A fitted model's guesses for materials that may not exist (not calculations):

amorphous Zr0.62Ta0.21Al0.11Si0.06Ox by ML-DFT-r2SCAN (remark: a learned potential made the glass) => static dielectric constant 19.5
Fm-3m CoSi2(111)/P42/mnm TiO2(100) contact by ML-r2SCAN+rVV10 with HSE06 band edges (remark: this method failed a lab check) => electron barrier 0.47 eV
barium lanthanum zinc sulfide (BaLa2ZnS5) (I4/mcm, no. 140), Li incorporated on the Zn sublattice by ML-r2SCAN with HSE06 band edges (remark: further charges may be stable) => transition level above valence band (+1/0) 0.23 eV
Ca8Zn2Ni8Sb15Pt9 (Cm, no. 8) by ML-DFT-r2SCAN => formation energy -0.70 eV per atom
F-43m AlSb(110) on P-4m2 AlInP2(100) [zincblende (110)], fit 3 by ML-r2SCAN+rVV10 with HSE06 band edges => valence offset (film less substrate) 0.65 eV
MnP-structured PdSi(011)/NiAl(110) interface by ML-r2SCAN+rVV10 (remark: this method failed a lab check) => work of separation 2.59 J/m²
yttrium aluminum selenide (YAlSe3) (Cmcm, no. 63), (010)-oriented surface by ML-DFT-r2SCAN => ionization potential 6.20 eV
Tc9Sn5As7P (P-3m1, no. 164) by ML-DFT-r2SCAN => resistivity at 300 K 111 μΩ cm